Within ML-r²SCAN, La2Sc2Zn4Ni5Pd2 (P1) is found to have a Debye temp. of 262 K.
Within ML-r²SCAN, trigonal Ti2CBi2 (P-3m1) (remark: probably metallic, and in good metals electrons carry most of the heat) is found to have a lower limit of lattice thermal conductivity of 0.504 W/(m·K).
Within ML-r²SCAN, tetragonal Pr2MnAgC (P4/mmm) is found to have a single-crystal elastic constant C11 of 159 GPa.
Within ML-r2SCAN+rVV10, monoclinic Zr5H10Hf2O (Cc) is found to have a single-crystal elastic constant C13 of 93 GPa.
orthorhombic Mn2V6Ga3Sn9 (Pmmn) was studied in ML-r²SCAN, where its abs. cross section per particle volume (small sphere in water, 700–1350 nm) equals 3.79 μm²/μm³.
PtIrSiP7 (P21) was studied in ML-r²SCAN, where its mass density equals 6.37 g/cm^3.
Tb3Co7B2 (P63/mmc) was studied in ML-r²SCAN, where its CIE L* equals 79.9.
Within ML-r2SCAN+SOC, orthorhombic SrBiO2I (Cmcm) is found to have a coefficient α of the SOC-induced valence-band spin splitting of 0.0000 eV Å.